Machine-learning estimates, not calculations

A Fe interstitial defect complexed with the Hf self-interstitial in HfZrO4 (#7) (an ordered alloy) was studied in surrogate hybrid DFT (HSE06), where its binding energy E_b (neutral defects, positive if bound) equals 0.73 eV.
Within ML-predicted hybrid DFT (HSE06), Se on Si's site next to interstitial vanadium (V, which isn't a vacancy) in diamond cubic Si (Fd-3m) is found to have a binding energy E_b (Se(Si)• + vanadium(i)• ⇌ (Se(Si)–vanadium(i))••, positive if bound) of 0.45 eV.
Ca on In's site next to Sc on In's site in bixbyite In2O3 (Ia-3) was studied in ML-hybrid DFT (HSE06), where its binding energy E_b (neutral defects, positive if bound) equals 0.34 eV.
Within ML-predicted hybrid DFT (HSE06), Cu at the Ga position complexed with Sc at the Ga position in zinc-blende GaAs (#216) is found to have a binding energy E_b (Cu(Ga)× + Sc(Ga)× ⇌ (Cu(Ga)–Sc(Ga))×, positive if bound) of 0.05 eV.